# Surrogate-model predictions for possibly hypothetical materials (not first-principles results)

We ran ML-r2SCAN meta-GGA on the (1 1 1) surface of TaNbCrFe [#216] and found that its electron work function is 3.83 eV. We ran ML-r2SCAN meta-GGA on the (10-14) surface of Li2CoIn8 [#194] and found that its electron work function is 3.93 eV.